# Learned estimates of DFT results for known or invented materials

Ag₂HgGeS₄ in #31 by ML-r²SCAN shifted to the HSE06 gap => E_onset (direct absorption, α = 10/μm) 2.64 eV
Ni2CoS4 in Fd-3m by ML-r2SCAN => ρ0λ product 25.4 ×10⁻¹⁶ Ω m²
Si₁₄H₃₂B₂CoO₁₈ in #2 by ML-r²SCAN+rVV10 => energy separation to the next conduction band of the same spin 0.80 eV
Ag₂ZrF₇ in #14 by ML-r²SCAN+rVV10 => Drude plasma energy (maximum over directions) 0.77 eV